Approximate values: calculated results with some random noise added.

As for Ti migration by the interstitial mechanism in Si (Fd-3m, diamond-cubic, charge +1, unpaired electrons: 3), the migration barrier (in all three dimensions) with approximate hybrid DFT (HSE06) comes out at 1.59 eV.
This section concerns gallium hopping between interstitial positions in rhombohedral LaAlO₃ (1+ charge state), whose migration barrier (in all three dimensions) in approximate hybrid DFT (HSE06) is about 1.0 eV.
For the migration barrier (in all three dimensions) of Cl migration by the interstitial mechanism in MgO (Fm-3m, rock-salt, charge -1), approximate hybrid DFT (HSE06) yields about 1.13 eV.
The table lists the approximate DFT (r2SCAN) migration barrier (within the (0 0 1) plane) for diffusion of beryllium-site nickel via beryllium vacancies in wurtzite BeO (2- charge state, unpaired electrons: 2) as 1.73 eV.
Density functional theory with approximate DFT (r2SCAN) puts the migration barrier (in all three dimensions) for nickel hopping between interstitial positions in zinc-blende BN (2+ charge state, unpaired electrons: 2) at about 0.96 eV.
